Surrogate-model predictions for known or invented materials (not first-principles results).

ML-r2SCAN+rVV10 gives TiN(001)/B2O3(01−11) (remark: this method failed a lab check) a work of separation of 0.40 J/m².
ML-r2SCAN meta-GGA predicts that triclinic Cu1 Er2 Ge4 O12 in P-1 has a bulk modulus of 103 GPa.